Rough figures, taken from calculations and perturbed at random.

[approximate HSE06 hybrid DFT] The (+/0) CTL above the VBM for a Mg–Sn defect pair (Mg_Zn–Sn_Zn) in wurtzite ZnO (P6_3mc) (remark: at or just beyond a band edge in HSE06) is 2.47 eV.
Based on approximate HSE06 hybrid DFT, the (+/0) CTL above the VBM for an Al–Ti defect pair (Al_Ga–Ti_Ga) in beta-Ga2O3 (C2/m) is estimated at 3.15 eV.
For O on Se's site next to Ta on W's site in 2H-WSe2 (P63/mmc), approximate HSE06 hybrid DFT gives the (0/-) CTL above the VBM as about 0.07 eV.
For Ti on Zr's site next to a vacancy of O in monoclinic ZrO2 (P21/c), the (3+/2+) CTL above the VBM at the approximate PBE0 level of theory is about 0.64 eV.
The table lists the approximate r2SCAN meta-GGA (+/-) CTL above the VBM for a Ge–La defect pair (Ge_Al–La_Al) in sapphire (Al2O3) as about 4.6 eV.
For the (2-/3-) CTL above the VBM of a Fe–vacancy defect pair (Fe_Ga–V_Ga) in wurtzite GaN (P6_3mc), approximate HSE06 hybrid DFT yields about 2.07 eV.
